Estimated by a model fitted to DFT

| Compound | Space group | System | Functional | Remark | Result |
|---|---|---|---|---|---|
| SiC | - | N_i carrying total charge -2, 4H | estimated r2SCAN | - | migration barrier 2.25 eV |
| baddeleyite-type HfO2 | - | substitutional Ca on the Hf site directly beside Ca on the Hf sublattice | surrogate HSE06 | - | binding energy (positive if they attract) (Ca_Hf(-1) + Ca_Hf(0) → Ca_Hf–Ca_Hf(-1)) 1.07 eV |
| rutile TiO2 | - | F_O-Mn_Ti pair | ML-predicted HSE06 | shallow levels aren't counted | ε(+3/+2) referenced to the valence band edge 0.27 eV |
| wurtzite GaN | - | Al_Ga-Ta_Ga pair | ML-HSE06 | shallow levels aren't counted | transition level above valence band (+1/0) 2.98 eV |
| w-AlN | - | Hf_Al substitution paired with iodine substituting for nitrogen | ML-estimated HSE06 | - | binding energy (positive if they attract) (Hf_Al(0) + I_N(0) → Hf_Al–I_N(0)) 1.13 eV |
| In2O3 | Ia-3 | interstitial Sb in charge state -1, bixbyite | ML-predicted r2SCAN | - | diffusion barrier 1.37 eV |
| AlAs | F-43m | +1 state of vacancy-mediated N_As (V_As partner), zinc-blende | ML-r2SCAN | - | hopping barrier for long-range diffusion 2.68 eV |
| zinc-blende SiGe | - | one Sc atom in place of a host Ge atom paired with Zn substituting for Si at nearest-neighbour distance, an ordered alloy | ML-predicted HSE06 | shallow levels aren't counted | 0/-1 level relative to the VBM 0.14 eV |